Estimates, from a fitted model

Columns: ML-estimated thermal conductivity κ [W/(m K)]; ML-estimated shear modulus G [GPa]; ML-estimated bulk modulus [GPa]
Er1 Ga6 S15 Sb1 Sr2: 0.76 20.7 41
Fe3 H2 Nd2 O10: 2.82 57 150
B1 Te2 Tl1: 1.07 12.9 25
Ag3 Li1 Se2: 0.406 14.9 50
Bi3Fe5Te12: 1.21 19.2 35
As2 Cd2 Mg1: 1.74 24.8 56
Li1 O2 Pr1: 2.38 54 110
K2 O6 Te1 Zr1: 6.4 99 150
Ca0.9Mg0.1CS3: 1.65 15.9 37
N2 S3 Yb4: 3.45 44.6 90
MnSnSe3: 1.60 18.3 37
Cd1 F6 Pd2: 3.26 23.0 80
Ge1 P2 Sr1: 5.4 24.8 53
Cr4 K2 S8 Zn1: 1.81 30.3 61
LaRbS4Si: 1.03 14.6 26
Ce1 In1 O1 Se2: 1.13 27.6 68
YbPt5: 27.8 84 200
Cl5 Cr1 Rb2: 0.88 8.0 15
Ba1 In2 S6 Sn1 [R3]: 0.83 19.6 39
Cu3 Mn1 P1: 9.1 51 110
Ge1 Sn3 Zn8: 26.8 28.7 60
S11 Sm2 Te4 [C2/c]: 0.99 16.3 29
Rb0.2Cs0.8Cl: 0.66 9.3 18
Gd2.98Nd0.02Ga5O12: 6.1 86 170
Mg1 S3 Ti1: 1.89 35.0 68
Fe2 H2 P2 S9 Zn1: 1.84 17.5 35
Ba4 Rh4 Sb1 [Pbam]: 2.96 18.9 49
Br4 I1 K1 Sn2: 0.426 8.0 15
BrCo: 3.02 11.9 23
S1.92RhCuSe0.08: 3.91 35.4 110
Al0.52In0.48As: 8.0 35.1 69
GaN0.97S0.03 [P6_3mc]: 75 113 200